Task: estimate the ML-r2SCAN+rVV10 with HSE06 band edges result for Pm-3m Ni3Si(111) on P63/mmc BN(0001) (remark: this method failed a lab check).
Answer: electron barrier 2.89 eV

Q: What does ML-r2SCAN+U+rVV10 give for MnAgNaCl$_{6}$ (C2)?
A: The electron effective mass is 5.8 m_e.

Q: What does ML-r2SCAN and r2SCAN+rVV10 give for Au$_{2}$AgLiK$_{4}$Cl$_{6}$F$_{6}$ (P1)?
A: The static dielectric constant is 6.50.

Q: What does ML-DD-r2SCANH with spin-orbit coupling give for In$_{3}$Cd$_{2}$Cu$_{2}$LiS$_{8}$ (Pmm2)?
A: The predicted band gap is 1.50 eV.